Machine-learning estimates, not calculations

## cubic Laves phase NdPt₂(100)/α-Al(100)
ML-r2SCAN+rVV10 results
work of separation: 3.6 J/m²

## V(110)/B-type pentoxide-type Nb₂O₅(111) interface
ML-r2SCAN+rVV10 results
remark: this method failed a lab check: a work of adhesion's change between two substrates
work of separation: 3.3 J/m²

## monoclinic Ta₂O₅(110)/cubic LiBr(100)
ML-r2SCAN+rVV10 results
work of separation: 0.6 J/m²

## face-centered cubic Rh(100)/hexagonal Hf₅Ge₃(10-10)
ML-r2SCAN+rVV10 results
work of separation: 5.7 J/m²

## Ce(111)/TaN-terminated ε-Fe2N-type Ta₂N(−12−11) interface
ML-r2SCAN+rVV10 results
remark: this method has passed no lab check, and failed one on pairs that react
work of separation: 3.1 J/m²

## orthorhombic GdAlO₃(001)/cubic ZrO₂(110)
ML-r2SCAN+rVV10 results
work of separation: 2.4 J/m²

## D0a Cu₃Al(100)/trigonal BaMg₂Bi₂(10-11)
ML-r2SCAN+rVV10 results
remark: this method failed a lab check: work of separation
work of separation: 1.1 J/m²

## orthorhombic HfSi(001)/α-Ta(100)
ML-r2SCAN+rVV10 results
work of separation: 4 J/m²